formula & symmetry & case & method & result \\
\hline
GaInTeS & I2_12_12_1, orthorhombic & calculated at 300 K & ML-r²SCAN+rVV10 & median heat-carrier speed 1.66 km/s \\
Y2HoSi18 & Pm, monoclinic & - & ML-DFT-r2SCAN & 450 nm reflectance 52.6 % \\